Approximate values from a learned model for possibly hypothetical materials (not first-principles results)

* Al0.3125Ga0.6875As0.6875P0.3125–InGaP (31.25% In) heterointerface on a (001) InP substrate: ML-HSE06 + spin-orbit coupling (remark: this method failed a lab check) VBO (Al0.3125Ga0.6875As0.6875P0.3125 relative to In0.3125Ga0.6875P) 0.1 eV
* tetragonal CrAsGe2O8 (#119): ML-HSE estimated VBM–CBM gap 3.5 eV